Estimates for ideal, clean interfaces

Pnnm NiSb2(010) on Pnnm CuSe2(001) / surrogate r2SCAN+rVV10 / work per unit area to separate the interface into two free surfaces 0.81 J m⁻²
monoclinic Bi2In4S9(001) covered by cubic Si(100) / surrogate r2SCAN+rVV10 / work per unit area to separate the interface into two free surfaces 1.74 J m⁻²